# ML estimates for real and hypothetical materials

compound & space group & functional & optical reflectivity R at 450 nm [%] \\
\hline
Mg$_{8}$Ir$_{2}$Ga & No. 12 & ML-r²SCAN & 63.1 \\